Estimates for ideal, clean interfaces

* Pm-3m SrMg (111) on Pm-3m ScAl3 (111): ML-r²SCAN+rVV10 work of separation 1.9 J/m²